## monoclinic Ca2GeAs2 [P2_1/c, No. 14]
ML-r2SCAN+rVV10 results
formation energy per atom: -0.99 eV per atom

## tetragonal WSi2(110) on a cubic NbRuSb(110) substrate
ML-r2SCAN+rVV10 with HSE06 band edges results
remark: this method failed a lab check
n-SBH: 0.33 eV

## caesium chloride-structured RuSi(110)–Ni(111) interface
ML-r2SCAN+rVV10 results
remark: this method failed a lab check
work of separation W_sep: 4.22 J/m²

## orthorhombic LiGa(CN2)2 [Pbcn, No. 60]
ML-r2SCAN results
hole effective mass: 1.57 m₀